Estimates, from a fitted model

For each compound: ML-estimated θ_D [K]; ML-estimated thermal conductivity [W/m·K]; ML-estimated formation enthalpy [eV/atom]; ML-estimated melting point [K]
Os$_{0.96}$N$_{0.04}$ (Im$\bar{3}$m, #229): 453, 71, 0.00, 3151
Ti0.867Fe1.383Ru0.08Sb: 375, 6.6, -0.41, 1527
Cr$_{6}$CdS$_{10}$: 343, 3.34, -0.90, 1601
YCo$_{2}$B$_{2}$C: 533, 25.3, -0.49, 1937
SmSnFe: 254, 2.73, -0.48, 1525
Nb$_{0.93}$Cr$_{2.07}$: 458, 26.3, -0.02, 2064
CeScAs: 275, 3.34, -1.16, 2056
Fe$_{1.58}$YNi$_{0.42}$Si$_{2}$: 466, 11.2, -0.68, 1691
PReGe (Ima2, #46): 425, 11.7, -0.29, 1658
GaAs$_{0.6}$Bi$_{0.4}$: 248, 5.7, -0.24, 921
Rb$_{0.6}$Na$_{0.4}$Bi: 122, 7.9, -0.44, 765
Zr$_{4}$Mn$_{2}$O (Fd$\bar{3}$m, #227): 306, 3.52, -0.94, 1728
Tc$_{0.9}$Co$_{0.1}$: 454, 27.3, -0.05, 2093
TiPt$_{2}$: 309, 22.8, -0.84, 2098
LiCu4S4: 283, 6.6, -0.48, 1019
Rb$_{16}$Yb$_{2}$AgS$_{4}$: 98.9, 0.57, -0.62, 643
Y$_{5}$Fe$_{3}$Sn$_{12}$Au$_{6}$: 209, 10.0, -0.47, 1145
K$_{4}$GeTe$_{3}$: 154, 0.85, -0.92, 958
Ba$_{0.61}$Sr$_{0.39}$Pb$_{3}$: 128, 10.6, -0.45, 983
ZrAs$_{2}$Au$_{2}$: 199, 5.3, -0.48, 1312
NbCoBr$_{2}$: 195, 2.11, -0.71, 1044
Al$_{5}$Ni$_{6}$Ge: 437, 45.6, -0.58, 1664
ReH$_{4}$PO$_{4}$: 283, 2.22, -1.31, 620
BaMn$_{0.98}$Mo$_{0.02}$P: 261, 2.46, -0.91, 1546
MoBr6: 128, 1.07, -0.53, 447
Ba$_{4}$TeAs$_{2}$: 168, 0.68, -1.44, 1626
Na$_{2}$IrO$_{4}$: 331, 3.30, -1.28, 951
Bi$_{0.89}$PdPb$_{1.11}$: 152, 13.6, -0.24, 744
C$_{2}$SiZr$_{3}$: 595, 27.8, -1.01, 2744
Hf$_{0.23}$Ta$_{0.69}$As: 356, 7.1, -0.73, 2228
Ta$_{0.494}$Hf$_{0.5}$Nb$_{0.006}$C$_{0.9216}$N$_{0.0384}$: 563, 27.6, -0.98, 3789
BaZr$_{5}$S$_{3}$: 299, 5.8, -1.41, 2019